# Surrogate-model predictions for possibly hypothetical materials (not first-principles results)

Crystal	Symmetry	Theory	Result
tetragonal KTlZnF₄ (potassium thallium zinc fluoride)	I4mm, #107	ML-DFT-r2SCAN	effective mass of a hole (m*h) 1.63 m₀
orthorhombic GaOF	Pnma, #62	ML-DFT-r2SCAN	effective mass of a hole (m*h) 2.92 m₀
monoclinic Fr₈Pd₃PbCl₄F₁₂	Cm, #8	ML-DFT-r2SCAN	effective mass of a hole (m*h) 12.7 m₀
HfCd(AsO4)2	I-4m2	ML-DFT-r2SCAN	effective mass of a hole (m*h) 2.86 m₀
Ca3Te2Se	P-3m1	ML-r2SCAN+rVV10	effective mass of a hole (m*h) 0.62 m₀
rhombohedral NaMgScWO₆	R3, #146	ML-DFT-r2SCAN	effective mass of a hole (m*h) 4.8 m₀
FrNaLi2(SO4)2	C2/c	ML-DFT-r2SCAN	effective mass of a hole (m*h) 10.0 m₀
orthorhombic Mg₂GaAlO₅ (magnesium gallium aluminum oxide)	Ima2, #46	ML-DFT-r2SCAN	effective mass of a hole (m*h) 1.76 m₀
tetragonal ErPSe₄	I4₁/acd, #142	ML-DFT-r2SCAN	effective mass of a hole (m*h) 1.26 m₀
BeGa2Te4	I422	ML-r2SCAN+rVV10	effective mass of a hole (m*h) 0.47 m₀
rhombohedral Cs₆Na₆As₂PN	R3̄, #148	ML-r2SCAN+rVV10	effective mass of a hole (m*h) 4.3 m₀
Cd2AuInTe4	Pmn21	ML-r2SCAN+rVV10	effective mass of a hole (m*h) 0.56 m₀
TiW2O6	P42/mnm	an ML model of a calculation of effective masses (r2SCAN on HSE06's structure, without spin-orbit coupling)	average hole effective mass 1.54 m₀
NaAuI2	R-3m	ML-r2SCAN+rVV10	effective mass of a hole (m*h) 1.40 m₀
monoclinic Na₂MgO₃ (sodium magnesium oxide)	C2/c, #15	ML-DFT-r2SCAN	effective mass of a hole (m*h) 4.3 m₀
rhombohedral Cs₁₀Rb₃Lu₃Nb₂F₃₀	R3, #146	ML-DFT-r2SCAN	effective mass of a hole (m*h) 48 m₀